Every entry in this file is a machine-learned estimate of what the listed functional would return, not a calculated or measured result. Some random noise has been added.

If you need the segregation energy (energy change on moving the dopant from inside the semiconductor to its most stable interface site) for one Ru atom in an interstitial position at the boundary between Si (110) and a film of Al (fcc) (remark: an idealized interface), surrogate r2SCAN gives -3.42 eV.
With surrogate r2SCAN, the bulk-to-interface segregation energy for interstitial Fe at the junction of Tl (hcp) and Ge (111) (remark: an idealized interface) is -1.1 eV.
Evaluating the solute segregation energy (energy with the dopant at its preferred interface site less that with it in the semiconductor) for the Hf5Ge3/Si (110) heterointerface hosting an interstitial Zr atom (remark: an idealized interface) with surrogate r2SCAN gives -2.94 eV.
For the dopant segregation energy of substitutional Ga on the Si site at the boundary between SiGe (110) and a film of TaB2 (AlB2 type) (remark: an idealized interface), surrogate r2SCAN yields -0.6 eV.
The surrogate r2SCAN value of the energy of segregation (dopant at the optimal interface site minus dopant in the semiconductor) for an extra Li atom between lattice sites located at the Si (110)/VSi2 boundary (remark: an idealized interface) is -0.9 eV.
Based on surrogate r2SCAN, the segregation energy (best interface site versus semiconductor bulk, negative values favour pile-up) for an interface between IrSn and Ge (100) containing one W atom in an interstitial position (remark: an idealized interface) is estimated at -2.64 eV.
In this work, the segregation energy per dopant atom for a substitutional Al atom at the junction of Ti3Cu4 and Si (100) (remark: an idealized interface) at the surrogate r2SCAN level is -1.18 eV.
